Estimated by a model fitted to DFT

- cubic Y2O3, Be_{Y}-Fe_{Y} complex: ML-HSE06 hybrid DFT binding energy ((Be_{Y}-Fe_{Y})⁻ formed from Be_{Y}⁻ + Fe_{Y}⁰, energy released on pairing) 0.36 eV
- zinc-blende AlAs, Ca_{Al}-Ti_{Al} complex: surrogate HSE06 hybrid DFT binding energy (EF at the CBM, energy released on pairing) -0.03 eV
- Au (Fm-3m), Ag migration by the vacancy mechanism, fcc, on Au's site, paired with a vacancy of Au: estimated r2SCAN meta-GGA migration barrier 0.61 eV
- 4H-SiC, Pt_{C}-H_{i} complex: ML-estimated HSE06 hybrid DFT binding energy ((Pt_{C}-H_{i})⁻ formed from Pt_{C}⁰ + H_{i}⁻, energy released on pairing) 1.39 eV
- rutile TiO2 (P42/mnm), Se on O's site next to Ta on Ti's site: ML-predicted HSE06 hybrid DFT binding energy ((Se_{O}-Ta_{Ti})⁵⁺ formed from Se_{O}⁴⁺ + Ta_{Ti}⁺, energy released on pairing) -0.17 eV
- C-type Sc2O3, C_{O}-O_{i} complex: ML-predicted HSE06 hybrid DFT binding energy ((C_{O}-O_{i})⁴⁺ formed from C_{O}⁴⁺ + O_{i}⁰, energy released on pairing) 4.98 eV
- wurtzite ZnO, migration of the Ge_{Zn}–V_{Zn} pair, charge state 0: ML-HSE06 hybrid DFT migration barrier 1.77 eV
- LaAlO3 (R-3c), Hf migration by the interstitial mechanism, rhombohedral, charge +2: ML-estimated r2SCAN meta-GGA migration barrier 1.63 eV
- rutile SnO2, Al_{Sn}-Y_{Sn} complex: estimated HSE06 hybrid DFT binding energy ((Al_{Sn}-Y_{Sn})⁰ formed from Al_{Sn}⁰ + Y_{Sn}⁰, energy released on pairing) 0.95 eV
- HfO2 (Pca21), Re on Hf's site next to interstitial F: ML-HSE06 hybrid DFT binding energy ((Re_{Hf}-F_{i})⁶⁻ formed from Re_{Hf}⁵⁻ + F_{i}⁻, energy released on pairing) -0.17 eV
- wurtzite BeO (P63mc, no. 186), Mo_{Be}-H_{i} complex: ML-predicted HSE06 hybrid DFT (remark: shallow levels aren't counted) (3−/2−) thermodynamic transition level above the valence band edge 8.92 eV
- bixbyite In2O3, diffusion of interstitial C, charge state -2: surrogate r2SCAN meta-GGA migration barrier 1.85 eV
- ZnS (F-43m), Zr migration by the interstitial mechanism, zinc-blende, charge +1: surrogate r2SCAN meta-GGA migration barrier 1.38 eV
- HfZrO4 (Pc), Cu on Zr's site next to a vacancy of Hf, an ordered alloy: ML-estimated HSE06 hybrid DFT binding energy ((Cu_{Zr}-V_{Hf})²⁻ formed from Cu_{Zr}⁻ + V_{Hf}⁻, energy released on pairing) 1.13 eV
- wurtzite AlN (P63mc, no. 186), Be_{Al}-Te_{N} complex: ML-HSE06 hybrid DFT binding energy ((Be_{Al}-Te_{N})⁺ formed from Be_{Al}⁰ + Te_{N}⁺, energy released on pairing) 2.16 eV
- GaP (F-43m), Cd migration by the vacancy mechanism, zinc-blende, on Ga's site, paired with a vacancy of Ga, charge -4: estimated HSE06 hybrid DFT migration barrier 2.05 eV
- α-quartz SiO2 (P3221), Ag on Si's site next to C on O's site: ML-HSE06 hybrid DFT (remark: shallow levels aren't counted) (3−/2−) thermodynamic transition level above the valence band edge 6.18 eV
- Si2N2O (Cmc21, no. 36), I_{O}-Co_{i} complex: surrogate HSE06 hybrid DFT (remark: shallow levels aren't counted) (0/2+) thermodynamic transition level above the valence band edge 3.68 eV
- diamond-cubic Si, diffusion of interstitial Al, charge state 0: ML-r2SCAN meta-GGA migration barrier 1.36 eV
- theta-Al2O3 (C2/m, no. 12), As_{Al}-Y_{Al} complex: ML-estimated HSE06 hybrid DFT binding energy ((As_{Al}-Y_{Al})⁰ formed from As_{Al}⁰ + Y_{Al}⁰, energy released on pairing) 0.21 eV
- zinc-blende GaAs, Y_{Ga}-O_{i} complex: estimated HSE06 hybrid DFT binding energy ((Y_{Ga}-O_{i})⁰ formed from Y_{Ga}⁰ + O_{i}⁰, energy released on pairing) 0.32 eV
- CuAu-I ordered InGaAs2 (P-4m2), W on Ga's site next to Zn on Ga's site, an ordered alloy: estimated HSE06 hybrid DFT binding energy ((W_{Ga}-Zn_{Ga})⁰ formed from W_{Ga}⁺ + Zn_{Ga}⁻, energy released on pairing) 0.27 eV
- hexagonal La2O3 (P-3m1, no. 164), Mg_{La}-Ta_{La} complex: surrogate HSE06 hybrid DFT (remark: shallow levels aren't counted) (+/2+) thermodynamic transition level below the conduction band edge 4.73 eV
- α-quartz GeO2, migration of the Te_{O}–V_{O} pair, charge state +2: estimated r2SCAN meta-GGA migration barrier 3.13 eV
- tetragonal ZrO2, diffusion of interstitial Ge, charge state -2: ML-r2SCAN meta-GGA migration barrier 1.08 eV
- wurtzite GaN, Na_{Ga}-P_{N} complex: ML-predicted HSE06 hybrid DFT binding energy ((Na_{Ga}-P_{N})⁵⁺ formed from Na_{Ga}⁺ + P_{N}⁺ + 3 h⁺, energy released on pairing) 3.7 eV
- C (Fd-3m, no. 227), P_{C}-Pd_{C} complex: ML-HSE06 hybrid DFT binding energy ((P_{C}-Pd_{C})²⁺ formed from P_{C}⁺ + Pd_{C}⁺, energy released on pairing) -1.4 eV
- romarchite (SnO), Mg_{Sn}-Be_{i} complex: ML-HSE06 hybrid DFT binding energy (neutral defects, energy released on pairing) 1.91 eV
- rhombohedral LiTaO3, diffusion of interstitial Ar, charge state 0: surrogate r2SCAN meta-GGA migration barrier 1.13 eV
- hexagonal BN, Al_{B}-F_{N} complex: surrogate HSE06 hybrid DFT (remark: shallow levels aren't counted) (2−/−) thermodynamic transition level above the valence band edge 5.38 eV
- β-Ga2O3, diffusion of interstitial H, charge state -1: surrogate r2SCAN meta-GGA migration barrier 0.96 eV
- zinc-blende SiGe (F-43m), N on Si's site next to Zn on Ge's site, an ordered alloy: ML-HSE06 hybrid DFT binding energy (neutral defects, energy released on pairing) 1.89 eV